These calculated values have been blurred a little, so none is exact

When Be migration by the interstitial mechanism in Si3N4 in P63/m (β-phase, charge +2) is calculated with approximate r2SCAN, the hopping barrier for long-range diffusion (along [0 0 1]) is 0.12 eV.
We ran approximate HSE06 on the nearest-neighbour configuration of a single O interstitial and substitutional Sn on the Hf site in monoclinic HfO2 and found that its pair binding energy (Sn_Hf(0) + O_i(+1) → Sn_Hf–O_i(+1)) is -0.4 eV.
We ran approximate HSE06 on a complex of a single Ga atom replacing Al and the Al vacancy at nearest-neighbour separation in α-Al2O3 (remark: Ga_Al–v_Al(+1) can rearrange into a lower defect; Ga_Al–v_Al can rearrange into a lower defect) and found that its +1/0 thermodynamic level (from VBM) is 1.31 eV.
When vacancy-mediated As diffusion in SiC in P63mc (4H, on Si's site, paired with a vacancy of Si, charge -2, unpaired electrons: 1) is calculated with approximate HSE06, the diffusion barrier (within the (0 0 1) plane) is 2.67 eV.
When Mg at a site normally held by Ga in the first coordination shell of a single Zn atom replacing Ga in hexagonal GaN is calculated with approximate HSE06, the fixed-charge binding energy for Mg_Ga(-1) + Zn_Ga(-1) → Mg_Ga–Zn_Ga(-2) is -0.35 eV.
When a nearest-neighbor pair of a lithium atom at an interstitial site and carbon at an oxygen site in β-Ga2O3 is calculated with approximate HSE06, the E_C − ε(+1/-1) is 0.4 eV.
We ran approximate HSE06 on a vacant W site beside Ta replacing a W atom in 2H-WS2 in P63/mmc and found that its binding energy (positive if they attract) (Ta_W(-1) + v_W(-1) → Ta_W–v_W(-2)) is 0.1 eV.
We ran approximate HSE06 on a complex of substitutional B on the Al sublattice and Be replacing an Al atom in wurtzite AlN in P63mc and found that its neutral-state association energy is 0.44 eV.